bilayer SiTe2 by ML-r2SCAN+rVV10 (remark: this method failed a lab check) -> separation energy per unit area 0.296 J m-2